Learned estimates of DFT results:

Ba₂FeTbS₅ in Pnma, orthorhombic by ML-r2SCAN+rVV10 => K0 48.0 GPa
P41212 TeO2(100) on I4/mmm Sr3Ti2O7(001) by ML-r2SCAN+rVV10 with HSE06 band edges => band offset VBM(film) − VBM(substrate) -0.38 eV
V(110)/B₂O₃(011̄1) (trigonal boria type) by ML-r2SCAN+rVV10 with HSE06 band edges => n-type barrier height 3.23 eV
CuMnSnSe₄(011) slab in Imma, orthorhombic by an ML model of the study of adsorption in HSE06+D4 (starting from r2SCAN+rVV10's structures) => S* adsorption energy ΔE_ads (hybrid DFT, HSE06+D4) 0.12 eV